Ga6GeAs4Se5 (C2); ML-r²SCAN+rVV10; elastic shear modulus 31.9 GPa
Ni2Zr6N (P21/c); ML-r²SCAN; elastic shear modulus 51 GPa
K2LaF5 (Pnma); ML-r²SCAN; elastic shear modulus 20.4 GPa
RuNaCl5 (C2/c); ML-r²SCAN+D4; elastic shear modulus 7.9 GPa
C14H12CdO8S (P2/c); ML-r²SCAN+rVV10; elastic shear modulus 7.8 GPa
Sr6La4Cu8Sn8Ir3 (Immm); ML-r²SCAN; elastic shear modulus 30.6 GPa
BiCsTeS (P21/c); ML-r²SCAN+rVV10; elastic shear modulus 11.3 GPa
NbPr3O4Br6 (P63/m); ML-r²SCAN; elastic shear modulus 22.7 GPa
Hg3W8Se16 (P-3m1); ML-r²SCAN+rVV10; elastic shear modulus 25.6 GPa
Cr6V2Sb3C (P21/m); ML-r²SCAN; elastic shear modulus 57 GPa
Cd2Y6K16O19 (Cc); ML-r²SCAN; elastic shear modulus 23.6 GPa
CrSm6O12 (R-3); ML-r²SCAN; elastic shear modulus 57 GPa
RuCdO3 (P21/c); ML-r²SCAN; elastic shear modulus 66 GPa
Ag14Ni23Sb2P6 (Pnma); ML-r²SCAN+rVV10; elastic shear modulus 44.5 GPa
WNi2Cu4Mn6O18 (Pna21); ML-r²SCAN+rVV10; elastic shear modulus 60 GPa
In31MnAs31S (R3m); ML-r²SCAN+rVV10; elastic shear modulus 28.1 GPa
SrCaGa2Si2N6 (P1); ML-r²SCAN; elastic shear modulus 89 GPa
BiPtSb (P213); ML-r²SCAN+rVV10; elastic shear modulus 51 GPa
KCaSb (C2221); ML-r²SCAN; elastic shear modulus 11.7 GPa
ZnFeMn2NbZr (C2/m); ML-r²SCAN; elastic shear modulus 67 GPa
ZnCoHfSc (F-43m); ML-r²SCAN+rVV10; elastic shear modulus 64 GPa
Cr4AlGe6Si (I-4m2); ML-r²SCAN; elastic shear modulus 101 GPa
Bi5Ni5Nb2Hf2Y12 (Immm); ML-r²SCAN; elastic shear modulus 38.3 GPa
CuBaO2 (P3121); ML-r²SCAN+U; elastic shear modulus 29.7 GPa